Within ML-r2SCAN+rVV10, Al7GaSb8 (F-43m) is found to have a formation energy of -0.23 eV/atom. A Br monovacancy (V_Br) in TaNb2Se4Br9 (No. 2) was studied in ML-r2SCAN+rVV10 with HSE06 band edges (remark: further charges may be stable), where its transition level above valence band (+1/0) equals 0.64 eV. The (001) surface of Na3Ba2TaN4 (C2/c) (from the bulk band edges) was studied in ML-r2SCAN, where its ionization potential equals 2.23 eV. Within ML-r2SCAN, Rb2KHoF6 (Fm-3m) is found to have a hole mass of 6.8 m_e. ZnAl2SiN4 (No. 121) was studied in ML-r2SCAN, where its mean lattice thermal conductivity with one isotope of each element at 300 K by the Boltzmann equation in r2SCAN equals 79 W/(m K). Pnnm NiSb2(010) on Fd-3m Si(111) was studied in ML-r2SCAN+rVV10 (remark: this method failed a lab check), where its work of separation equals 1.91 J/m². Within ML-r2SCAN, Zn and Pd on each other's sites in ZnPdF4 (I4/mcm) (charge: 0) is found to have an energy to exchange two nearby atoms of 0.98 eV. Ce3(InO3)2F3 (P63/m) was studied in ML-r2SCAN+U (remark: without LO-TO splitting), where its highest zone-center phonon equals 602 cm-1. Na7TlSn4Hg4S16 (No. 82) was studied in ML-r2SCAN, where its hole mass equals 1.86 m_e. MgTiCo4NiSnO12 (No. 2) was studied in ML-HSE06, where its electronic permittivity equals 5.03. Within ML-r2SCAN, Ca2RhIrAl4 (Cm) is found to have a bulk modulus of 69 GPa. the junction between Ge and AlSb grown on InAs0.75Sb0.25(001) was studied in ML-HSE06 + spin-orbit coupling (remark: this method failed a lab check), where its electron barrier from the first layer into the second equals 1.31 eV. Within ML-HSE06, LiScGeS3 (No. 11) is found to have an estimated band gap of 1.74 eV. NbV5(PO4)6 (No. 1) was studied in ML-r2SCAN, where its mean linear thermal expansion at 300 K equals 3.0 ppm/K. Within ML-r2SCAN, the (10-11) YAl2Si2 surface (No. 164) is found to have a surface energy of 0.87 J/m2. SnB4O7 (Pmn21) was studied in ML-r2SCAN, where its estimated band gap equals 4.04 eV.